At the ML-DFT (r2SCAN) level, glassy Sn0.61Ga0.28Ge0.11O1.86 (remark: a learned potential made the glass) shows a static dielectric constant of 13.
At the ML-DFT (r2SCAN) level, glassy Zr0.75Bi0.25O1.875 (remark: a learned potential made the glass) shows a static dielectric constant of 25.
At the ML-DFT (r2SCAN) level, glassy Hf0.67Si0.2La0.13O1.935 (remark: a learned potential made the glass) shows a static dielectric constant of 16.
According to ML-DFT (r2SCAN), amorphous Zr79H14N7 at 2.355 g/cm³ (remark: a learned potential made the glass) has a static dielectric constant of 17.
According to ML-DFT (r2SCAN), glassy S32Sb45Se23 (remark: a learned potential made the glass) has a static dielectric constant of 25.
At the ML-DFT (r2SCAN) level, amorphous Si75Nb22Hf3 oxide (remark: a learned potential made the glass) shows a static dielectric constant of 5.7.
According to ML-DFT (r2SCAN), amorphous Sb9S61Se30 (remark: a learned potential made the glass) has a static dielectric constant of 8.
According to ML-DFT (r2SCAN), glassy Si0.32Zn0.31Ge0.25W0.12O1.81 (remark: a learned potential made the glass) has a static dielectric constant of 7.4.